# Predictions of a model fitted to DFT for materials that may not exist

orthorhombic RbMg3As3 (space group Pnma), magnesium vacancy defect by ML-DFT-HSE06 (remark: further charges may be stable) → acceptor ionization energy (0/1-) 0.25 eV
orthorhombic Na2SiP2 (space group Ibam), antisite phosphorus on the silicon sublattice by ML-DFT-HSE06 (remark: further charges may be stable) → acceptor ionization energy (0/1-) 1.39 eV
MgS (space group F-43m), Li on Mg's site by ML-r²SCAN with HSE06 band edges (remark: further charges may be stable) → acceptor ionization energy (0/1-) 1.43 eV
Ba2BiInSe5 (space group Cmc21), Mn on In's site by ML-r²SCAN+rVV10 with HSE06 band edges (remark: further charges may be stable) → acceptor ionization energy (0/1-) 0.44 eV